# ML estimates for materials that may not exist

According to ML-r2SCAN+rVV10, rhombohedral BaSrBiI (space group R3m) has an electron mass (in the ab plane) of 0.41 m_e. According to ML-r2SCAN+U, tetragonal Ba₂ZrGeO₆ (space group I4/mmm) has an electron mass (in the ab plane) of 0.75 m_e.